Every entry in this file is a machine-learned estimate of what the listed functional would return, not a calculated or measured result. Some random noise has been added.

Evaluating the defect-defect binding energy for the nearest-neighbour pair of B on the Si sublattice and one Ta atom in an interstitial position in silicon (remark: all defects neutral) with estimated HSE06 gives 1.7 eV.
For H substituting for Si directly beside one Pd atom in place of a host Si atom in SiGe, ordered as zinc blende (the real alloy is random), the estimated HSE06 binding energy (cost of moving the two defects far apart, all species neutral) is 1.5 eV.
The value we adopt for the estimated HSE06 binding energy (cost of moving the two defects far apart, all species neutral) of Ba on the Si sublattice and the B interstitial in adjacent positions in the SiGe (F-43m) lattice is 2.7 eV.
Turning to a defect pair in SiGe (F-43m) with substitutional Ba on the Si site next to one Na atom in place of a host Ge atom (remark: all defects neutral), the estimated HSE06 defect-defect binding energy amounts to about 3.3 eV.
What does estimated HSE06 give for the neutral-pair binding energy (positive when the pair is more stable than its separate neutral parts) of In on the Ge sublattice immediately neighbouring substitutional Ta on the Ge site in germanium? 0.8 eV.
Applied to the Ti_i defect immediately neighbouring Sr occupying one Ge site in Ge (remark: all defects neutral), estimated HSE06 gives the binding energy as 2.50 eV.
If estimated HSE06 is used for the complex formed when interstitial Zr joins a cluster of two C substituted next to a vacancy in Si (Fd-3m) (remark: all defects neutral), the resulting stepwise interstitial binding energy is 5.3 eV.
System: Al at an interstitial site and a single Zn atom replacing Ge on neighbouring sites in SiGe (F-43m) (remark: all defects neutral); functional: estimated HSE06; binding energy: 2.4 eV.
For the complex formed when Zr at an interstitial site joins a vacancy decorated with three Bi on adjacent substitutional sites in Ge (Fd-3m), we find the estimated HSE06 trapping energy (energy released when the neutral cluster binds one more neutral interstitial) to be about 1.7 eV.
Within the estimated HSE06 approximation, the binding energy (energy released when two neutral defects form a neutral pair) for one O atom in place of a host Ge atom paired with a substitutional Nb atom at nearest-neighbour distance in germanium takes the value 2.87 eV.
